At the ML-r2SCAN+rVV10 and r2SCAN level, Hg3MgAs16 (space group P1, triclinic) shows a max. thickness-shear k² of 1.5 %.